We used a machine-learned model to estimate what the named method would give for every value below; these are not calculations or measurements. Some random noise has been added.

For the relaxed film-substrate work of separation for Ga(010)/W2C(111) (ζ-Fe2N structure) with 6.8e14 S atoms per square centimetre between film and substrate (remark: not checked against measurements), the ML-estimated r2SCAN value is about 0.9 J/m².
ML-estimated r2SCAN+rVV10 predicts the work of separation for an overlayer of Pd(001) on β-silicon nitride-type Si3N4(0001) with C at 2.7 atoms per nm² at the buried interface (remark: this method failed its lab check) to be 1.8 J/m2.
[ML-estimated HSE06] The binding energy (separated minus paired, all defects neutral) for an interstitial Cu atom immediately neighbouring a single Cu interstitial in cubic BN is 1.9 eV.
According to ML-estimated HSE06, the interstitial binding energy (relative to the existing neutral cluster and a distant neutral interstitial, positive if bound) for an interstitial Fe atom bound to the vacancy-centred Se3V cluster in germanium equals 2.3 eV.
Property: segregation energy (final minus initial energy as the dopant leaves the semiconductor interior for the best interface site); system: one Al atom in an interstitial position at the CoSi2 (fluorite type)/SiGe(001) interface (remark: an idealized interface); ML-estimated r2SCAN value: -2.8 eV.
With exchange and correlation described by ML-estimated HSE06, the binding energy (cost of moving the two defects far apart, all species neutral) for a defect pair in SiGe, ordered as zinc blende (the real alloy is random) with interstitial Au next to one Sc atom in place of a host Si atom is about 2.5 eV.
We report the ML-estimated HSE06 binding energy (neutral pair relative to its separate neutral parts, positive if bound) for substitutional F on the Si site paired with one Pt atom in place of a host Si atom at nearest-neighbour distance in SiGe as about 1.2 eV.
The entry for a film of RuAl(110) on rhombohedral perovskite-type LaAlO3(10-14) with 13.6 atoms of B per square nanometre at the interface (remark: this method failed a lab check: a work of adhesion's change between two substrates) records the ML-estimated r2SCAN+rVV10 impurity-modified work of separation as 2.22 J/m2.
For an extra Cu atom between lattice sites and one Cr atom in place of a host Si atom on neighbouring sites in SiGe, ordered as zinc blende (the real alloy is random), ML-estimated HSE06 gives the pair dissociation energy (energy needed to split the neutral pair into isolated neutral defects) as 1.86 eV.
In this work, the pairwise binding energy for B on a host lattice site as a nearest neighbour of a single Cu interstitial in Ge (Fd-3m) (remark: all defects neutral) at the ML-estimated HSE06 level is 1.16 eV.
Question: For WSe2 (P63/mmc) containing an interstitial O atom and the Si-on-Se substitution as nearest neighbours, what is the pair binding strength (energy by which the neutral pair lies below its separate neutral constituents) in ML-estimated HSE06? Answer: 1.6 eV.
